Properties predicted by machine learning for real and hypothetical materials (not calculations):

Calculations on 1L-PtS2 contacted by cobalt(10-10) with ML-r2SCAN+rVV10 yield an ideal work of separation (unrelaxed) of 2.06 J/m^2.

With ML-r2SCAN and PBEsol+U, we obtain for Cd7CoCr22S40 [Cm] a static dielectric constant of 13.3.